Within ML-DFT-r2SCAN, La<sub>2</sub>O<sub>9</sub>Sc<sub>4</sub> (I-4m2) (remark: without LO-TO splitting) is found to have a highest zone-center phonon frequency of 690 cm-1.